# Estimates from a network trained on simulations for materials that may not exist (not first-principles results)

Calculations on La2Mo3O12 (C2/c) with ML-r2SCAN+U shifted to the HSE06 gap yield a direct absorption onset at α = 10 μm⁻¹ of 5.24 eV.

With ML-r2SCAN+rVV10 shifted to the HSE06 gap, we obtain for Cs2LiTlCl3F3 (P2_1/c) a direct absorption onset at α = 10 μm⁻¹ of 4.40 eV.

With ML-r2SCAN+rVV10 shifted to the HSE06 gap, we obtain for K6RaI8 (Fm-3m) a direct absorption onset at α = 10 μm⁻¹ of 5.66 eV.

Calculations on Bi2AsCrO6 (R3) with ML-r2SCAN+U shifted to the HSE06 gap yield a direct absorption onset at α = 10 μm⁻¹ of 3.95 eV.

With ML-r2SCAN shifted to the HSE06 gap, we obtain for Cs2Si3 (C2/c) a direct absorption onset at α = 10 μm⁻¹ of 2.12 eV.

Calculations on BaUMgF7 (P2_1/c) with ML-r2SCAN shifted to the HSE06 gap yield a direct absorption onset at α = 10 μm⁻¹ of 5.97 eV.

With ML-r2SCAN+U shifted to the HSE06 gap, we obtain for La2ZnIrO6 (P-1) a direct absorption onset at α = 10 μm⁻¹ of 1.76 eV.

With ML-r2SCAN+rVV10 shifted to the HSE06 gap, we obtain for O6H18CdHgN4S5Sb2 (P-1) a direct absorption onset at α = 10 μm⁻¹ of 3.91 eV.

Calculations on Sr2GaAlTe5 (Cmc2_1) with ML-r2SCAN+rVV10 shifted to the HSE06 gap yield a direct absorption onset at α = 10 μm⁻¹ of 2.41 eV.

Calculations on BiSe2 (P2_1) with ML-r2SCAN shifted to the HSE06 gap + SOC yield a direct absorption onset at α = 10 μm⁻¹ of 1.27 eV.

Calculations on K3HoRh2O6 (Cm) with ML-r2SCAN+rVV10 shifted to the HSE06 gap yield a direct absorption onset at α = 10 μm⁻¹ of 3.57 eV.

Calculations on K3Ta3IrO15 (P6_3) with ML-r2SCAN shifted to the HSE06 gap yield a direct absorption onset at α = 10 μm⁻¹ of 1.91 eV.

Calculations on InPuVO6 (C2) with ML-r2SCAN shifted to the HSE06 gap yield a direct absorption onset at α = 10 μm⁻¹ of 3.44 eV.

Calculations on Bi2GaTe2BrCl4 (C2/c) with ML-r2SCAN+rVV10 shifted to the HSE06 gap yield a direct absorption onset at α = 10 μm⁻¹ of 2.54 eV.

Calculations on K4BaZr2U3O16 (Pmmn) with ML-r2SCAN shifted to the HSE06 gap + SOC yield a direct absorption onset at α = 10 μm⁻¹ of 4.50 eV.

With ML-r2SCAN shifted to the HSE06 gap, we obtain for Ba2SrTeO6 (Fm-3m) a direct absorption onset at α = 10 μm⁻¹ of 6.42 eV.

Calculations on CdGa2Se4 (I-4) with ML-r2SCAN shifted to the HSE06 gap yield a direct absorption onset at α = 10 μm⁻¹ of 3.36 eV.

Calculations on K2AcPuO6 (P21/c) with ML-r2SCAN+U shifted to the HSE06 gap yield a direct absorption onset at α = 10 μm⁻¹ of 3.66 eV.

Calculations on Rb2LiAlF6 (R-3m) with ML-r2SCAN shifted to the HSE06 gap yield a direct absorption onset at α = 10 μm⁻¹ of 10.51 eV.

With ML-r2SCAN+U shifted to the HSE06 gap, we obtain for K2MgNiSi2O7 (P312) a direct absorption onset at α = 10 μm⁻¹ of 6.31 eV.

Calculations on Ba2(OH)2FCl (P3m1) with ML-r2SCAN shifted to the HSE06 gap yield a direct absorption onset at α = 10 μm⁻¹ of 7.33 eV.

Calculations on La5Gd10N6Cl27 (P1) with ML-r2SCAN shifted to the HSE06 gap yield a direct absorption onset at α = 10 μm⁻¹ of 4.81 eV.

With ML-r2SCAN+rVV10 shifted to the HSE06 gap, we obtain for C30H35Bi3O4 (P1) a direct absorption onset at α = 10 μm⁻¹ of 4.28 eV.

With ML-r2SCAN+rVV10 shifted to the HSE06 gap, we obtain for LiBaN (P-6m2) a direct absorption onset at α = 10 μm⁻¹ of 2.22 eV.

Calculations on Ba8SeS3I8 (P-1) with ML-r2SCAN+rVV10 shifted to the HSE06 gap yield a direct absorption onset at α = 10 μm⁻¹ of 4.36 eV.

Calculations on YCuOSe (P4/nmm) with ML-r2SCAN shifted to the HSE06 gap yield a direct absorption onset at α = 10 μm⁻¹ of 3.48 eV.

With ML-r2SCAN+U shifted to the HSE06 gap, we obtain for CuMg4O5 (P1) a direct absorption onset at α = 10 μm⁻¹ of 3.55 eV.

Calculations on BNSO5F2 (P1) with ML-r2SCAN shifted to the HSE06 gap yield a direct absorption onset at α = 10 μm⁻¹ of 4.24 eV.

With ML-r2SCAN+rVV10 shifted to the HSE06 gap, we obtain for AlP2SeS10Cl3 (P1) a direct absorption onset at α = 10 μm⁻¹ of 3.32 eV.

Calculations on Zn2P2O7 (C2/c) with ML-r2SCAN shifted to the HSE06 gap yield a direct absorption onset at α = 10 μm⁻¹ of 7.96 eV.

With ML-r2SCAN+rVV10 shifted to the HSE06 gap, we obtain for Cs2LiAuCl6 (I4/mmm) a direct absorption onset at α = 10 μm⁻¹ of 2.56 eV.

Calculations on SrVWO6 (P312) with ML-r2SCAN shifted to the HSE06 gap yield a direct absorption onset at α = 10 μm⁻¹ of 3.95 eV.